Machine-learning estimates, not calculations

When the Co2MnSi(111)/BiI3(0001) interface is calculated with surrogate r²SCAN+rVV10 (remark: this method failed a lab check: work of separation), the W_sep is 1.07 J/m2.